Rb2LiCoC6N6 (space group P2_1/c); ML-r2SCAN; ε0 − ε∞ 2.58
In2Bi2Au3 (space group C2/m); ML-r2SCAN; lowest plasma frequency ωp 4.68 eV